At the ML-DFT-r2SCAN level, ZnC2O4 in P2_1/c (temp. 300 K) shows a κ_lat without phonon-isotope scattering of 3.0 W/m·K.

At the ML-r2SCAN+rVV10 level, amorphous Hf26.4Zr4.4Al1.7B1.4O66.2 (remark: a learned potential made the glass) shows an energy of formation from the elements of -3.7 eV per atom.

According to ML-DFT-r2SCAN, ZnCu in Imm2 has an electron-phonon resistivity at 300 K of 4.5 μΩ-cm.

According to ML-DFT-r2SCAN, YPdGe in Pnma has an electron-phonon resistivity at 300 K of 43 μΩ-cm.

According to ML-DFT-r2SCAN, ZnZrO3 in Cc has an α_V/3 at 300 K of 6 ppm/°C.

At the ML-r2SCAN with HSE06 band edges level, the trimolybdenum phosphide/diamond(100) interface (remark: this method failed a lab check) shows an n-type SBH of 4.2 eV.

At the ML-RPBE level, the (11-26) surface of Na16B24C21N3 in R-3m shows a H adsorption energy (RPBE) of -1.0 eV.

According to ML-r2SCAN+rVV10, amorphous Sn74In17Ge9 oxide (remark: a learned potential made the glass) has an energy of formation from the elements of -1.7 eV per atom.

At the ML-r2SCAN with HSE06 band edges level, a native Br interstitial in H6NBr3 in Ibca (remark: further charges may be stable) shows a transition level ε(0/−) measured from the VBM of 1.8 eV.

At the ML-r2SCAN+rVV10 with HSE06 band edges level, Br on S's site in BiInTeS2 in P21/m (in the growth that favours it most) (remark: further charges may be stable) shows a formation energy ΔE_f with the Fermi level at the center of the bandgap of -0.1 eV.

According to ML-r2SCAN+rVV10, corundum-type Mg4Nb2O9(0001) deposited on tetragonal barium peroxide (001) (remark: this method failed a lab check) has a work of separation W_sep of 0.9 J/m2.

At the ML-r2SCAN+rVV10 with HSE06 band edges level, a missing S atom in ordered TlSbSe0.5S1.5 in P-1 (in the growth environment that most promotes this defect) (remark: further charges may be stable) shows a formation energy ΔE_f with the Fermi level at the center of the bandgap of 0.8 eV.